Estimated by a model fitted to DFT

With ML-r2SCAN+rVV10, we obtain for a cubic PdCu<sub>3</sub>(111)/cubic Ni(100) junction a work of interfacial separation of 3.81 J m⁻².

Calculations on a cubic TiC(100)/cubic PbF<sub>2</sub>(111) junction with ML-r2SCAN+rVV10 (remark: this method failed a lab check: work of separation) yield a work of interfacial separation of 0.85 J m⁻².

With ML-r2SCAN+rVV10, we obtain for a hexagonal Ti(10-11)/rhombohedral ZnTiO<sub>3</sub>(0001) junction (remark: this method failed a lab check: work of separation) a work of interfacial separation of 2.81 J m⁻².

With ML-r2SCAN+rVV10, we obtain for Y(0001)/LaPO<sub>4</sub>(010) (monazite structure) (remark: this method failed a lab check: a work of adhesion's change between two substrates) a work of separation (WoS) of 0.98 J m⁻².

With ML-r2SCAN+rVV10, we obtain for a tetragonal IrO<sub>2</sub>(110)/cubic Pd(100) junction a work of interfacial separation of 2.33 J m⁻².

With ML-r2SCAN+rVV10, we obtain for a cubic SrCl<sub>2</sub>(111)/orthorhombic Sr<sub>3</sub>Sn<sub>2</sub>O<sub>7</sub>(100) junction a work of interfacial separation of 0.42 J m⁻².

With ML-r2SCAN+rVV10, we obtain for Cr(110)/VB(101) (CrB structure) (remark: this method has passed no lab check, and failed one on pairs that react) a work of separation (WoS) of 4.41 J m⁻².

Calculations on a cubic VIr<sub>3</sub>(111)/monoclinic MoO<sub>2</sub>(100) junction with ML-r2SCAN+rVV10 yield a work of interfacial separation of 2.88 J m⁻².

Calculations on a cubic AgBr(100)/cubic Ge(111) junction with ML-r2SCAN+rVV10 yield a work of interfacial separation of 0.93 J m⁻².

With ML-r2SCAN+rVV10, we obtain for a tetragonal V<sub>8</sub>N(100)/hexagonal VB<sub>2</sub>(10-12) junction a work of interfacial separation of 5.36 J m⁻².

With ML-r2SCAN+rVV10, we obtain for Cu3Au(111) on N-ended Ti3AlN(001) (antiperovskite structure) (remark: this method has passed no lab check, and failed one on pairs that react) a work of separation (WoS) of 2.68 J m⁻².

With ML-r2SCAN+rVV10, we obtain for an orthorhombic InGaN<sub>2</sub>(010) [wurtzite (10-10)]/rhombohedral YOF(0001) junction a work of interfacial separation of 0.69 J m⁻².

With ML-r2SCAN+rVV10, we obtain for a tetragonal NbIr(100)/tetragonal Cu<sub>2</sub>ZnSiTe<sub>4</sub>(001) junction (remark: this method failed a lab check: work of separation) a work of interfacial separation of 2.14 J m⁻².

With ML-r2SCAN+rVV10, we obtain for a rhombohedral MoB<sub>2</sub>(10-14)/hexagonal LiO(10-10) junction (remark: this method failed a lab check: work of separation) a work of interfacial separation of 1.13 J m⁻².

With ML-r2SCAN+rVV10, we obtain for Fm-3m Al(110) on Pm-3m ErMg(110) a work of interfacial separation of 2.26 J m⁻².

Calculations on a cubic TiIr<sub>3</sub>(111)/rhombohedral NdAlO<sub>3</sub>(0001) junction with ML-r2SCAN+rVV10 (remark: this method failed a lab check: work of separation) yield a work of interfacial separation of 1.65 J m⁻².

Calculations on Sr(111)/TiSi<sub>2</sub>(111) (C54 structure) with ML-r2SCAN+rVV10 (remark: this method has passed no lab check, and failed one on pairs that react) yield a work of separation (WoS) of 1.81 J m⁻².

Calculations on a monoclinic Nb<sub>2</sub>Se(100)/cubic ScF<sub>3</sub>(110) junction with ML-r2SCAN+rVV10 (remark: this method failed a lab check: work of separation) yield a work of interfacial separation of 0.6 J m⁻².

With ML-r2SCAN+rVV10, we obtain for a SiO<sub>2</sub>(001) [P4<sub>1</sub>2<sub>1</sub>2]/cubic Gd<sub>2</sub>Ti<sub>2</sub>O<sub>7</sub>(100) junction a work of interfacial separation of 1.97 J m⁻².

Calculations on Pd(001) on Pd2Si(0001) (Fe2P structure) with ML-r2SCAN+rVV10 (remark: this method has passed no lab check, and failed one on pairs that react) yield a work of separation (WoS) of 3.38 J m⁻².

Calculations on a hexagonal YB<sub>2</sub>(10-10)/tetragonal Ti<sub>5</sub>Si<sub>4</sub>(100) junction with ML-r2SCAN+rVV10 yield a work of interfacial separation of 4.52 J m⁻².

Calculations on a hexagonal Mg(0001)/orthorhombic PbBr<sub>2</sub>(001) junction with ML-r2SCAN+rVV10 (remark: this method failed a lab check: work of separation) yield a work of interfacial separation of 0.35 J m⁻².

Calculations on Al(111) on HfO2(110) (polar orthorhombic hafnia structure) with ML-r2SCAN+rVV10 (remark: this method failed a lab check: a work of adhesion's change between two substrates) yield a work of separation (WoS) of 1.38 J m⁻².

Calculations on Fm-3m InTe(100) on Fm-3m Al(100) with ML-r2SCAN+rVV10 yield a work of interfacial separation of 0.9 J m⁻².